Machine-learning estimates, not calculations

* hexagonal La2O3 (P-3m1), Ge on La's site next to interstitial Na: estimated HSE06 binding energy for Ge_La(-3) + Na_i(+1) → Ge_La–Na_i(-2) 1 eV
* low quartz (SiO2), interstitial Cu beside Te on the O site: estimated HSE06 binding energy (positive if they attract) (Fermi level at mid-gap) 0.77 eV
* anatase (TiO2), N interstitial next to a vanadium interstitial: surrogate HSE06 hybrid DFT pair binding energy (neutral defects, positive means attraction) 1.71 eV
* GaSb, Y_Ga-V_Ga pair in charge state -1, zinc-blende: surrogate r2SCAN migration barrier 2.03 eV
* tetragonal SrTiO3, complex of W substituting for Ti and an empty Ti lattice site at nearest-neighbour separation: ML-HSE06 (remark: shallow levels aren't counted) transition level below conduction band (+2/-2) 2.26 eV
* GaP (F-43m), migration of interstitial Ta, zinc-blende, charge +3: ML-estimated r2SCAN activation energy for migration 1.85 eV
* rhombohedral LaAlO3, N interstitial beside substitutional Cd on the La sublattice: ML-estimated HSE06 (remark: shallow levels aren't counted) location of ε(-1/-2) above the valence band edge 2.96 eV
* LiTaO3 (R3c), N_i, q = +1, rhombohedral: ML-r2SCAN long-range migration barrier 1.22 eV